These calculated values have been blurred a little, so none is exact

According to approximate r2SCAN meta-GGA, interstitial argon (Arᵢ) diffusion in 4H-SiC (charge state 0) (remark: At the highest saddle the closed shell isn't the lowest electronic state) has an energy barrier for migration within the (0 0 1) plane of 2.06 eV.
At the approximate HSE06 hybrid DFT level, hafnium-site magnesium in monoclinic HfO₂ in P2₁/c, #14 shows a (0/-2) defect level above the top of the valence band of 1.41 eV.